# Predictions of a model fitted to DFT for materials that may not exist

ML-r2SCAN+rVV10 with HSE06 band edges run on film of hexagonal ZnS (10-10) on Si (100) finished: valence band offset Ev(ZnS) − Ev(Si) = -1.60 eV
ML-r2SCAN run on crystalline Ag3TlN4 electrode on Al2O3, with 7 interfacial O atoms per nm² (remark: a learned potential made the glass) finished: unrelaxed work of separation = 2.19 J/m2